K₂Na₂ZnP₂ [R3̄m, #166] was studied in ML-r²SCAN, where its hole mass equals 2.35 m_e.